Surrogate-model predictions

Formula, Method, Remark, Ideal work of separation [J/m²]
F-43m YNiSb(110) grown on F-43m CdTe(110), ML-r2SCAN+rVV10, -, 1.56
Fm-3m LaS(100) grown on Imm2 SrSi6N8(100), ML-r2SCAN+rVV10, this method failed a lab check: work of separation, 1.79
P63/mmc Ti2AlC(0001) grown on I41/amd TaBO4(110), ML-r2SCAN+rVV10, this method failed a lab check: work of separation, 3.58
Pm-3m AuZn(110) on Fm-3m Pb(111), ML-r2SCAN+rVV10, -, 1.38
Fm-3m Na2O(110) on Fm-3m CdF2(110), ML-r2SCAN+rVV10, -, 1.92
P63/mmc Ti2AlC(0001) on Fd-3m ZrW2(110), ML-r2SCAN+rVV10, -, 4.42
Cmcm Zr3AlN(010) on I4/mmm La2BiO2(101), ML-r2SCAN+rVV10, -, 2.46
Pm-3m NdCd(100) on P-4m2 Ga2AsP(112) [zincblende (110)], ML-r2SCAN+rVV10, this method failed a lab check: work of separation, 2.22